Estimated by a model fitted to DFT

Task: estimate the estimated HSE06 result for a Ni_i interstitial beside F on the O site in monoclinic ZrO2 (P21/c) (remark: shallow levels aren't counted).
Answer: 0/-1 thermodynamic level (from VBM) 4.9 eV

Q: What does ML-estimated HSE06 give for W substituting for Al and the Na interstitial side by side in θ-Al2O3 (remark: shallow levels aren't counted)?
A: The distance of the 0/-1 level below the conduction band is 0.86 eV.

Q: What does estimated HSE06 give for one Ga atom in place of a host C atom immediately neighbouring the Be_C substitutional defect in 4H-SiC?
A: The binding energy (positive if they attract) (Be_C(0) + Ga_C(0) → Be_C–Ga_C(0)) is 1.66 eV.

Task: estimate the ML-HSE06 result for Ca at a site normally held by Hf immediately neighbouring interstitial N in monoclinic HfO2 (P21/c) (remark: shallow levels aren't counted).
Answer: thermodynamic charge transition level (-1/-3) from the valence band 3.22 eV

Q: What does surrogate HSE06 give for a vacancy on the silicon site beside a Pd_Si substitution in silicon?
A: The reaction energy gain for Pd_Si(-1) + v_Si(-1) → Pd_Si–v_Si(-2) is 3.11 eV.

Q: What does ML-predicted HSE06 give for a complex of Al replacing a Ga atom and interstitial Fe in wurtzite GaN (P63mc)?
A: The pair binding energy for a Fermi level at the conduction band's bottom is 0.04 eV.

Task: estimate the ML-HSE06 result for the Br_As-K_i pair in zinc-blende GaAs.
Answer: binding energy (positive if they attract) (between neutral defects) 0.22 eV